Machine-learning estimates for known or invented materials

Calculations on CoGa₁₅Si₁₆O₄₈ (P31m) with ML-r2SCANh yield a predicted bandgap of 2.59 eV.